Estimated by a model fitted to DFT

## TiAl3 (001)/cubic ZnS (100) interface
ML-r2SCAN+rVV10 results
remark: this method failed a lab check: work of separation
work of separation: 2.1 J/m²

## Cmmm BiTi8O7(010) on P-3m1 MgI2(01-11)
ML-r2SCAN+rVV10 results
remark: this method failed a lab check: work of separation
work of separation: 0.7 J/m²